{"compound": "amorphous Si0.7Mg0.3O1.7 on GaN", "method": "ML-r2SCAN with hybrid band edges", "remark": "a learned potential made the glass; this method failed a lab check", "ΔE_c (Si0.7Mg0.3O1.7 minus GaN) [eV]": 3.55}
{"compound": "amorphous Hf0.8Pr0.2O1.9 on monolayer MoS2", "method": "ML-r2SCAN with hybrid band edges", "remark": "a learned potential made the glass; this method failed a lab check; 4f levels left out", "ΔE_c (Hf0.8Pr0.2O1.9 minus MoS2) [eV]": 2.82}
{"compound": "a-Ti0.9Al0.1O0.43N1.01 deposited on GaN", "method": "ML-r2SCAN with hybrid band edges", "remark": "a learned potential made the glass; this method failed a lab check", "ΔE_c (Ti0.9Al0.1O0.43N1.01 minus GaN) [eV]": -0.03}
{"compound": "a-Tm0.8Ta0.2O1.7 deposited on GaN", "method": "ML-r2SCAN with hybrid band edges", "remark": "a learned potential made the glass; this method failed a lab check; 4f levels left out", "ΔE_c (Tm0.8Ta0.2O1.7 minus GaN) [eV]": 1.63}
{"compound": "a-La0.8P0.2O1.09N0.27 deposited on GaN", "method": "ML-r2SCAN with hybrid band edges", "remark": "a learned potential made the glass; this method failed a lab check", "ΔE_c (La0.8P0.2O1.09N0.27 minus GaN) [eV]": 1.59}
{"compound": "a-Al0.8Mg0.2O1.4 deposited on 4H-SiC", "method": "ML-r2SCAN with hybrid band edges", "remark": "a learned potential made the glass; this method failed a lab check", "ΔE_c (Al0.8Mg0.2O1.4 minus 4H-SiC) [eV]": 0.84}
{"compound": "a-B0.9Si0.1O1.13N0.28 deposited on 4H-SiC", "method": "ML-r2SCAN with hybrid band edges", "remark": "a learned potential made the glass; this method failed a lab check", "ΔE_c (B0.9Si0.1O1.13N0.28 minus 4H-SiC) [eV]": 3.55}
{"compound": "amorphous Hf0.9Sc0.1O1.67N0.19 on monolayer MoS2", "method": "ML-r2SCAN with hybrid band edges", "remark": "a learned potential made the glass; this method failed a lab check", "ΔE_c (Hf0.9Sc0.1O1.67N0.19 minus MoS2) [eV]": 2.25}